BGeTe2 (space group #187) was studied in ML-r2SCAN+rVV10 and r2SCAN, where its largest longitudinal piezoelectric stress constant equals 0.45 C/m2.